Estimates for ideal, clean interfaces

## P42/mnm TaO2(101) on P-6m2 WC(11-20)
ML-estimated r2SCAN+rVV10 results
separation work: 4.02 J/m2

## film of orthorhombic CrB(111) on cubic CdSe(110)
ML-estimated r2SCAN+rVV10 results
remark: this method failed a lab check: work of separation
separation work: 1.07 J/m2

## film of orthorhombic YGe(010) on hexagonal TaS2(0001)
ML-estimated r2SCAN+rVV10 results
separation work: 2.33 J/m2

## film of cubic TmAu(110) on monoclinic Nb2Se(001)
ML-estimated r2SCAN+rVV10 results
separation work: 1.8 J/m2